Surrogate-model predictions

Task: estimate the ML-predicted r2SCAN+rVV10 result for Ti(0001) on N-ended TaN(10−12) (tungsten carbide structure) (remark: this method has passed no lab check, and failed one on pairs that react).
Answer: W_sep 4.8 J/m2

Q: What does ML-predicted r2SCAN+rVV10 give for Fd-3m TiW(111) [bcc (111)] deposited on Fm-3m Co2FeSi(110)?
A: The W_sep is 4.9 J/m2.

Task: estimate the ML-predicted r2SCAN+rVV10 result for Fd-3m ZrW2(110) deposited on Ama2 Sr2GeSe4(100) (remark: this method failed a lab check: work of separation).
Answer: W_sep 2.4 J/m2

Task: estimate the ML-predicted r2SCAN+rVV10 result for R-3m KTbS2(10-14) on R-3m B6As(10-11).
Answer: W_sep 1 J/m2